Estimates, from a fitted model

# ML-estimated elastic constant C44 [GPa]; ML-estimated volume modulus [GPa]; ML-estimated shear modulus [gigapascals]
Rb2SeI6: 8.0 13.6 5.8
MoSn3: 49 94 47.6
ZnS3: 14 29.8 18.1
Y6Si13: 35 92 33.4
DySb6Ir6: 63 166 71
Cr0.66Nb0.34: 80 231 78
Sn0.8Co6.32Ti0.8448Cr0.0352: 100 177 69
La0.33Gd0.67: 19 33.6 18.5
Fe0.42Os0.58: 220 314 194
Hf0.13Ti0.87: 47 104 46.0
LaCoZn5: 48 87 42.3
Ca3Cr2Si3Se12: 19 44.5 21.3
InRu (Pm-3m): 90 168 72
YbGa3: 49 70 40.3
KSrF3: 17 43.7 22.8
HoPSe4: 17 35.3 16.5
Re0.8Sb0.2: 100 249 105
Sr(HO)2: 12 31.8 19.6
B50W2: 210 245 192
GeC: 180 198 164
B0.02C0.98: 370 388 414
Na4Cl2O: 17 30.0 18.0
YFe11W: 80 144 74
Mg0.08Al2Zn0.666Cd0.074Fe0.18O4: 140 211 98